Machine-learning estimates, not calculations

ML-predicted HSE06 gives interstitial Cu next to interstitial Cu in monoclinic HfO2 in P21/c a binding energy (positive if they attract) (Cu_i(+1) + Cu_i(+1) → Cu_i–Cu_i(+2)) of 0.14 eV.
ML-HSE06 predicts that an extra Co atom between lattice sites and one K atom in an interstitial position on neighbouring sites in diamond has a fixed-charge binding energy for Co_i(-1) + K_i(+1) + e⁻ → Co_i–K_i(-1) of 2.04 eV.
ML-estimated HSE06 gives Lu at a La site paired with a V_La vacancy in rhombohedral LaAlO3 a binding energy of the neutral pair of 0.2 eV.
ML-HSE06 gives C in place of one Si atom next to a Te_N substitution in β-Si3N4 in P63/m a binding energy (positive if they attract) (C_Si(-2) + Te_N(+1) → C_Si–Te_N(-1)) of 3.92 eV.